Neural-network predictions for known or invented materials.

compound  space group  method  L*
Y5Ti5Nb2Ni4  Pmmm  ML-DFT-r2SCAN  79.4
Co21Ge2B6  Fm-3m  ML-DFT-r2SCAN  79.4
Hf3Zr3V3Ag6Pd4  Cm  ML-DFT-r2SCAN  77.6
SrInGe3  Cmcm  ML-DFT-r2SCAN  78.1
Mg2CoAu4  I4/mmm  ML-DFT-r2SCAN  85.2
Li3Hf8Ga2N4  P2/m  ML-DFT-r2SCAN  75.8
MgPd2Nb2  P4/mbm  ML-DFT-r2SCAN  81.0
TaTiZnCo4Ni5  R-3m  ML-DFT-r2SCAN  81.7
YScSi6Ir8  P-3m1  ML-DFT-r2SCAN  74.0
Ca2In4Bi3  C2/m  ML-r2SCAN+rVV10  87.9
YbPt2  Fd-3m  ML-DFT-r2SCAN  79.5
Y2Cu5Al5  Pmmm  ML-DFT-r2SCAN  78.3
MgPt2In2  P4/mbm  ML-DFT-r2SCAN  83.4
Ti2RuPd  P4/mmm  ML-DFT-r2SCAN  74.9
Sr4La4ZnGaAu6  I4mm  ML-DFT-r2SCAN  81.6
LaCu5  F-43m  ML-DFT-r2SCAN  79.5
GdRu2Si2  I4/mmm  ML-DFT-r2SCAN  73.4
Y2Au3Zn2  Cmcm  ML-DFT-r2SCAN  81.9
Mn3SbIr4PtW2  Pm  ML-DFT-r2SCAN  78.8
MgAg4Ga2  Cmmm  ML-DFT-r2SCAN  85.7
La2CuAl8  P4/mmm  ML-DFT-r2SCAN  83.4
Ca3Ni2Sc9  Immm  ML-DFT-r2SCAN  77.2
Sc5C3O2  R-3m  ML-DFT-r2SCAN  64.2
HfTiNbPd  P4mm  ML-DFT-r2SCAN  82.1